Estimated by a model fitted to DFT

α-quartz SiO2, 1NN complex of O occupying one Si site with Se substituting for O
functional: ML-estimated HSE06
binding energy at E_F = mid-gap: 2.97 eV

wurtzite GaN, Hf on Ga's site next to Zr on Ga's site
functional: ML-HSE06
pair binding energy (Hf_Ga(+1) + Zr_Ga(+1) + e⁻ → Hf_Ga–Zr_Ga(+1)): -0.19 eV

periclase (MgO), Co_i interstitial beside a Li_Mg substitution
functional: estimated HSE06
binding energy for Li_Mg(-1) + Co_i(+2) → Li_Mg–Co_i(+1): 1.38 eV

4H-SiC, nitrogen interstitial beside a gallium atom occupying a silicon site
functional: ML-estimated HSE06
binding energy (positive if they attract) (Fermi level at the valence band's top): 1.15 eV